the C₃HfIn₂Zn₁₁ (2 0 1) surface (Cmme) was studied in ML-r2SCAN, where its specific surface energy equals 0.93 J/m2.